Neural-network predictions for known or invented materials (not simulated directly).

[ML-r2SCAN+rVV10 and r2SCAN] DyKSe2 (space group R-3m): electron-polaron mass m_pol = 0.7 m0
[ML-r²SCAN] SrCaC2O6 (space group P321): electron-polaron mass m_pol = 3.2 m0
[ML-r2SCAN+rVV10 and r2SCAN] InO (space group P6_3/mmc): electron-polaron mass m_pol = 0.14 m0
[ML-r²SCAN] Au3GaO6 (space group P-62c): electron-polaron mass m_pol = 1.7 m0
[ML-r²SCAN] DyGa3B4S12 (space group R32): electron-polaron mass m_pol = 2.2 m0
[ML-r²SCAN] PbBaAg2S4 (space group P1): electron-polaron mass m_pol = 0.4 m0
[ML-r²SCAN] Li2B2O7 (space group C2/c): electron-polaron mass m_pol = 9 m0
[ML-r2SCAN+rVV10 and r2SCAN] RuPb15O17 (space group Pmm2): electron-polaron mass m_pol = 1.5 m0
[ML-r²SCAN] MnSeO4 (space group Pmn21): electron-polaron mass m_pol = 0.7 m0
[ML-r2SCAN+rVV10 and r2SCAN] GaPTeS3 (space group P1): electron-polaron mass m_pol = 0.9 m0
[ML-r2SCAN+rVV10 and r2SCAN] C6H15BrN3NaS3 (space group P31c): electron-polaron mass m_pol = 2.0 m0
[ML-r2SCAN+rVV10 and r2SCAN] Ba2PBr (space group R-3m): electron-polaron mass m_pol = 0.7 m0
[ML-r2SCAN+U] LiLaMo3O8 (space group P3m1): electron-polaron mass m_pol = 8 m0
[ML-r²SCAN] Zn2O3 (space group R-3): electron-polaron mass m_pol = 2.0 m0
[ML-r²SCAN] Co2Y6As3O9F11 (space group P2_12_12_1): electron-polaron mass m_pol = 9 m0
[ML-r²SCAN] FrDyC2S6 (space group C2/c): electron-polaron mass m_pol = 3.0 m0
[ML-r²SCAN] Ba2As2O7 (space group Cmc2_1): electron-polaron mass m_pol = 1.0 m0
[ML-r2SCAN+rVV10 and r2SCAN] SnSr2S4 (space group P2_1/c): electron-polaron mass m_pol = 0.5 m0
[ML-r2SCAN+rVV10 and r2SCAN] K2CdSbSe4H (space group P-1): electron-polaron mass m_pol = 1.2 m0
[ML-r²SCAN] BiAlNi2Hf2 (space group I-42d): electron-polaron mass m_pol = 0.6 m0
[ML-r²SCAN] NaZn2BO3Br2 (space group P2_1/c): electron-polaron mass m_pol = 0.7 m0
[ML-r²SCAN] ScLaO2Te (space group P2_1/m): electron-polaron mass m_pol = 1.7 m0
[ML-r²SCAN] Cu2CdGeSe2S2 (space group Pmn21): electron-polaron mass m_pol = 0.10 m0